These calculated values have been blurred a little, so none is exact

When a nearest-neighbor pair of a H interstitial and C substituting for O in monoclinic HfO2 [P21/c] is calculated with approximate HSE06, the transition level for -1/-3 relative to the VBM is 5.38 eV.
We ran approximate HSE06 on substitutional Ca on the Al sublattice next to a Zr_Al substitution in alpha-Al2O3 [R-3c] and found that its transition level above valence band (-1/-2) is 7.62 eV.